# Surrogate-model predictions for possibly hypothetical materials

At the ML-r²SCAN+rVV10 level, the (112) surface of Pa3Ag4Sb2 (C2/m) shows a WF of 3.86 eV.
At the ML-r²SCAN+rVV10 level, Ra₃As₂S₈ (P-3m1, #164) shows an effective hole mass of 0.91 m₀.
According to ML-r²SCAN, Sn₂P₄PbO₁₃ (Pm, #6) has an estimated Eg of 4.03 eV.
According to ML-r²SCAN+rVV10 with HSE06 band edges, the trigonal BiPO₄(10-10)/trigonal MgCl₂(0001) interface has a barrier height for holes going from BiPO₄ to MgCl₂ of 0.12 eV.
At the ML-r²SCAN level, HfGe₂/GaP(100) shows a specific interface energy γi of 0.28 J/m2.
According to ML-r²SCAN, a neutral N vacancy in Hf7Th3CrN8 (I41/amd) (N-rich) has a ΔEf of 3.57 eV.
At the ML-r²SCAN+rVV10 with HSE06 band edges level, the Cu(111)/ZrO₂(101) (tetragonal zirconia type) interface shows an electron Schottky barrier of 1.67 eV.
According to ML-r²SCAN+rVV10 with HSE06 band edges, the Na(110)/ZrO₂(210) (polar orthorhombic hafnia type) interface has an electron Schottky barrier of 0.85 eV.
According to ML-r²SCAN, the platinum–copper anti-site defect pair in CuPtSn (I4/mmm, #139) (charge: 0) has a formation energy of a close antisite pair of 0.76 eV.
At the ML-r²SCAN+rVV10 level, KLa₂CuSe₄ (C2, #5) shows an effective mass of electrons of 0.69 m₀.
At the ML-r²SCAN level, ScPd₂Ga/GaN(10-10) shows a specific interface energy γi of 0.40 J/m2.
According to ML-r²SCAN with HSE06's shift, a-Ge–Sb–Se (14 at.% Ge, 55 at.% Sb and 31 at.% Se) (remark: a learned potential made the glass; this method failed a lab check) has an estimated Tauc optical gap of 0.42 eV.